Rough figures, taken from calculations and perturbed at random

[approximate HSE06] diamond-cubic Ge, first-neighbour pair formed by interstitial F and the V_Ge defect: charge-conserving binding energy for v_Ge(0) + F_i(-1) → v_Ge–F_i(-1) = 1.95 eV
[approximate HSE06] alpha-Al2O3 in R-3c, Cl atom occupying an O site paired with a H interstitial (remark: a lower state of Cl_O–H_i(+3) may be missing): binding energy of the pair in charge state +3 = 0.47 eV
[approximate HSE06] alpha-quartz SiO2, complex of carbon in place of one oxygen atom and germanium at a silicon site (remark: C_O–Ge_Si can rearrange into a lower defect): binding energy at E_F = the conduction band's bottom = 0.32 eV
[approximate HSE06] c-Si, extra C atom between lattice sites adjacent to substitutional B on the Si site: fixed-charge binding energy (q = -1) = 1.61 eV
[approximate HSE06] monoclinic HfO2, La_Hf-Sr_Hf pair (remark: the host may rearrange around La_Hf–Sr_Hf(0); the host may rearrange around Sr_Hf(0)): pair binding energy (La_Hf(0) + Sr_Hf(0) → La_Hf–Sr_Hf(0)) = 1.2 eV
[approximate HSE06] wurtzite AlN, vacancy left by a missing N atom as a nearest neighbour of substitutional Y on the Al site: pair binding energy (Y_Al(0) + v_N(+2) → Y_Al–v_N(+2)) = 1.17 eV
[approximate HSE06] wurtzite GaN, substitutional C on the N site next to the In_Ga substitutional defect (remark: the host may rearrange around C_N(+3)): fixed-charge binding energy for C_N(+3) + In_Ga(0) → C_N–In_Ga(+3) = 1.02 eV
[approximate HSE06] monoclinic ZrO2 in P21/c, La substituting for Zr paired with substitutional Sr on the Zr site at nearest-neighbour distance (remark: the host may rearrange around La_Zr–Sr_Zr(-1); the host may rearrange around Sr_Zr(0)): binding energy (positive if they attract) (La_Zr(-1) + Sr_Zr(0) → La_Zr–Sr_Zr(-1)) = 1.15 eV
[approximate HSE06] bixbyite Y2O3, complex of the Hf_Y substitutional defect and the Y monovacancy at nearest-neighbour separation: charge-neutral pair binding energy = 3.35 eV
[approximate HSE06] rutile SnO2, nitrogen at an oxygen site paired with a missing oxygen atom: charge-conserving binding energy for N_O(0) + v_O(+2) → N_O–v_O(+2) = 0.54 eV
[approximate HSE06] Hf0.5Zr0.5O2 in hafnia's polar orthorhombic form, with Hf and Zr in alternate (001) planes, Sr_Hf substitutional defect and Ti at a site normally held by Hf side by side: fixed-charge binding energy (q = -4) = -0.64 eV
[approximate HSE06] MgO in Fm-3m, nearest-neighbor pair of boron substituting for magnesium and substitutional aluminum on the magnesium sublattice (remark: Al_Mg–B_Mg can rearrange into a lower defect): binding energy in the neutral charge state = 1.2 eV
[approximate HSE06] bulk 2H-WS2, Mo_W-V_W complex (remark: Mo_W–v_W(-3) may not be converged; v_W(-3) may not be converged): binding energy of the -3 complex = 0.26 eV
[approximate HSE06] 4H-SiC in P63mc, Al on Si's site next to Be on Si's site: binding energy (positive if they attract) (Al_Si(0) + Be_Si(0) → Al_Si–Be_Si(0)) = 0.38 eV
[approximate HSE06] β-Si3N4, Si on N's site next to interstitial H: binding energy (positive if they attract) (Si_N(+1) + H_i(+1) → Si_N–H_i(+2)) = -0.46 eV
[approximate HSE06] α-quartz GeO2 in P3121, P_Ge substitution paired with a vacant oxygen site (remark: the host may rearrange around P_Ge(-1)): binding energy associated with P_Ge(-1) + v_O(0) → P_Ge–v_O(-1) = -0.16 eV